Properties predicted by machine learning for real and hypothetical materials:

[ML-r2SCAN] Ca₂PtSi₄Ti₃ (space group P-4m2, #115): formation enthalpy with spin-orbit coupling = -0.7 eV atom⁻¹
[ML-r2SCAN+rVV10] CuPRbSe₂Th (space group Cmc2₁, #36): mean atomic volume = 27 Å3/atom